{"compound": "YZn(100) deposited on Ag5SbS4(010)", "method": "ML-r2SCAN+rVV10 with HSE06 band edges", "remark": "this method failed a lab check", "electron barrier height [eV]": 0.44}
{"compound": "NbB2(11-20) deposited on CaNb2O6(010), coincidence cell 2", "method": "ML-r2SCAN+rVV10 with HSE06 band edges", "remark": "this method failed a lab check", "electron barrier height [eV]": 1.11}
{"compound": "cubic TaN(100) deposited on MnF2(101)", "method": "ML-r2SCAN+rVV10 with HSE06 band edges", "remark": "this method failed a lab check", "electron barrier height [eV]": 1.64}
{"compound": "SrMg(100) deposited on SrCu2O2(100)", "method": "ML-r2SCAN+rVV10 with HSE06 band edges", "remark": "this method failed a lab check", "electron barrier height [eV]": 0.69}
{"compound": "bcc W(110) deposited on SrSnO3(010)", "method": "ML-r2SCAN+rVV10 with HSE06 band edges", "remark": "this method failed a lab check", "electron barrier height [eV]": 0.20}
{"compound": "Rh(100) deposited on rhombohedral LaAlO3(0001)", "method": "ML-r2SCAN+rVV10 with HSE06 band edges", "remark": "this method failed a lab check", "electron barrier height [eV]": 1.87}
{"compound": "P6/mmm AlB2(10-11) on Pnnm RuSb2(101)", "method": "ML-r2SCAN+rVV10 with HSE06 band edges", "remark": "this method failed a lab check", "electron barrier height [eV]": 0.23}
{"compound": "Ag(100) deposited on AgCuS(010)", "method": "ML-r2SCAN+rVV10 with HSE06 band edges", "remark": "this method failed a lab check", "electron barrier height [eV]": 0.55}
{"compound": "ZrTe3(001) deposited on BeSe(110)", "method": "ML-r2SCAN+rVV10 with HSE06 band edges", "remark": "this method failed a lab check", "electron barrier height [eV]": 2.06}
{"compound": "F-43m NiMnSb(110) on F-43m AlAs(110)", "method": "ML-r2SCAN+rVV10 with HSE06 band edges", "remark": "this method failed a lab check", "electron barrier height [eV]": 0.81}
{"compound": "Pt6Si5(001) deposited on rhombohedral Al2O3(11-23)", "method": "ML-r2SCAN+rVV10 with HSE06 band edges", "remark": "this method failed a lab check", "electron barrier height [eV]": 4.08}
{"compound": "I4/mmm TiAl3(001) on P63/mmc InGaO3(0001)", "method": "ML-r2SCAN+rVV10 with HSE06 band edges", "remark": "this method failed a lab check", "electron barrier height [eV]": -0.33}